1. CuGaF$_6$ (C2/m): ML-HSE06 estimated energy gap 3.78 eV